ML-r2SCAN gives CaNb2O4 [Pbcm, orthorhombic] (at 300 K) a median lifetime (heat carriers) of 12.2 ps.